Estimates for ideal, clean interfaces

orthorhombic SrSn(001)/hexagonal Ta2GaC(0001)
functional: ML-predicted r²SCAN+rVV10
work of separation (WoS): 2.12 J m⁻²

CuAu(101) in contact with molybdenum disilicide-type WSi2(110)
functional: ML-predicted r²SCAN+rVV10
remark: this method has passed no lab check, and failed one on pairs that react
interfacial cleavage energy: 2.92 J m⁻²